# Neural-network predictions for possibly hypothetical materials (not simulated directly)

MnTe (11-20) (P63/mmc) with a PaAs2 (001) (P4/nmm) overlayer was studied in ML-r2SCAN+rVV10 with HSE06 band edges (remark: this method failed a lab check), where its electron Schottky barrier equals 0.79 eV. Within ML-RPBE, the (102) surface of ScMgZr2 (P4mm) is found to have a RPBE ΔE_ads(*O) of -3.24 eV. Within ML-r²SCAN, Am2(CN2)3 (C2/m) is found to have a bulk modulus B0 of 79 GPa. the amorphous ZrO2/crystalline SiZrN2 interface was studied in ML-r²SCAN (remark: a learned potential made the glass), where its ideal work of separation with unrelaxed surfaces equals 2.64 J/m2.